Values estimated by a neural network for real and hypothetical materials (not simulated directly).

With ML-r²SCAN, we obtain for a dilute Cr dopant in Rh a heat of solution with respect to the pure elemental solute of -0.57 eV.

With ML-r²SCAN, we obtain for GdNbSiN4 in Pna21 a hole effective mass m_p* of 1.70 m_0.

With ML-GGA-PBEsol, we obtain for Pt₆Zn₅Ga intermetallic in #71 a formation energy from the elements of -0.59 eV atom⁻¹.

With ML-r²SCAN+rVV10, we obtain for amorphous Si65Zr32B3 oxide (remark: a learned potential made the glass) a ΔE_form of -3.14 eV atom⁻¹.

Calculations on SrLaTcN₄ (strontium lanthanum technetium nitride) in #11 with ML-r²SCAN yield a CBM effective mass of 1.45 m_0.

With ML-r²SCAN, we obtain for a stack with a mixed oxide of aluminum (75%) and thallium (25%) between amorphous SiO₂ and amorphous HfO₂ (remark: a learned potential made the glass; this method failed a lab check; the HfO2 is largely crystalline) a V_t shift of -0.313 V.

Calculations on P₂₁.₇La₁₅.₁O₃₆N₂₇.₂ glass with ML-r²SCAN with HSE06's shift (remark: a learned potential made the glass; this method failed a lab check) yield an estimated band gap energy by the Tauc method of 4.51 eV.

Calculations on the SiGe (Ge content 46.875%)–Ge heterointerface, coherently strained to (001)-oriented Si₀.₄₃₇₅Ge₀.₅₆₂₅ with ML-HSE06 + spin-orbit coupling (remark: this method failed a lab check) yield a ΔE_c (Ge relative to Si₀.₅₃₁₂₅Ge₀.₄₆₈₇₅) of 0.29 eV.

Calculations on a LiPb(101̄1)/Ba₂ZrO₄(001) junction, fit 2 with ML-r²SCAN+rVV10 (remark: this method failed a lab check) yield a work of separation W_sep of 0.87 J/m².

Calculations on the (101̄0) face of LaCeH₂Se₂ in #187 with ML-r²SCAN yield a surface energy of 0.79 J/m².

Calculations on HgAs₄ (mercury arsenide) in #19 with ML-r²SCAN yield a bulk modulus B_0 of 33.1 GPa.

With ML-r²SCAN+rVV10 with HSE06 band edges, we obtain for a FePt(001) contact to LaYO₃(001) (remark: this method failed a lab check) an E_c − E_F at the interface of 2.51 eV.

With ML-r²SCAN, we obtain for Mn₂Co₄Ga intermetallic in #38 a formation energy from the elements of -0.12 eV atom⁻¹.

With ML-HSE06, we obtain for Sr₄HfO₆ (strontium hafnium oxide) in #167 a clamped-ion dielectric permittivity ε(∞) of 3.55.

Calculations on Ca3GaNi19Pt in F-43m with ML-r²SCAN yield a ρ(300 K) of 21.6 micro-ohm cm.

With ML-r²SCAN, we obtain for Be₇SiN₆ in #72 a hole effective mass m_p* of 1.05 m_0.